{"compound": "AlSn4Se6", "space_group": "P1", "method": "ML-DFT-r2SCAN", "incompressibility [GPa]": 18}
{"compound": "Co9Ge4B2", "space_group": "I-42m", "method": "ML-DFT-r2SCAN", "incompressibility [GPa]": 202}
{"compound": "Fm-3m Tl2PtCl6(110) on Fm-3m HfO2(110)", "method": "ML-r2SCAN+rVV10", "remark": "this method failed a lab check", "W_sep [J/m²]": 0.5}
{"compound": "NdAuO3", "space_group": "C2/m", "system": "(111) face", "method": "ML-DFT-r2SCAN", "remark": "4f levels left out", "ionization energy [eV]": 5.7}